Estimated by a model fitted to DFT

crystal; functional; remark; result
Pm-3n Nb3Te(111) on Pnnm Zr2Se(010); estimated r2SCAN+rVV10; -; work of separation per unit area 2.93 J/m2
Fd-3m SrPd2(100) on P6/mmm YCu5(10-10); estimated r2SCAN+rVV10; -; work of separation per unit area 2.54 J/m2
W(110) on MgWO4(−111) (wolframite structure); estimated r2SCAN+rVV10; this method failed a lab check: a work of adhesion's change between two substrates; interface separation energy 1.86 J/m2
rhombohedral GeTe(11-20)/B6As(10-11) interface; estimated r2SCAN+rVV10; -; work of separation per unit area 2 J/m2
BeTe(100)/InGaSb2(001) [zincblende (100)] interface; estimated r2SCAN+rVV10; -; work of separation per unit area 0.84 J/m2
Fm-3m TiN(100) on Ccce AuSn4(010); estimated r2SCAN+rVV10; -; work of separation per unit area 0.88 J/m2
Sc5Si3(0001)/Sr3GaN3(0001) interface; estimated r2SCAN+rVV10; this method failed a lab check: work of separation; work of separation per unit area 2.56 J/m2
TbTe(100)/Li2PdO2(001) interface; estimated r2SCAN+rVV10; this method failed a lab check: work of separation; work of separation per unit area 0.76 J/m2
Ag(001)/C-terminated Ti3AlC(001) interface; estimated r2SCAN+rVV10; this method has passed no lab check, and failed one on pairs that react; interface separation energy 2.03 J/m2
Cu(001)/Ti-terminated Ti3SiC2(0001) interface; estimated r2SCAN+rVV10; this method has passed no lab check, and failed one on pairs that react; interface separation energy 4.29 J/m2
Ba3Nb2O8(0001)/Ba5Nb4O15(0001) interface; estimated r2SCAN+rVV10; -; work of separation per unit area 1.62 J/m2
Ag(110)/MoB2(10-11) interface; estimated r2SCAN+rVV10; -; work of separation per unit area 2.46 J/m2
ScSb(100)/TiRu(110) interface; estimated r2SCAN+rVV10; -; work of separation per unit area 2.67 J/m2
Cu(100)/Ti(10-11) interface; estimated r2SCAN+rVV10; -; work of separation per unit area 3.92 J/m2
Ag(110)/Nb5Te4(110) interface; estimated r2SCAN+rVV10; -; work of separation per unit area 1.08 J/m2
Ti(0001)/TaB(101) interface; estimated r2SCAN+rVV10; this method has passed no lab check, and failed one on pairs that react; interface separation energy 4.93 J/m2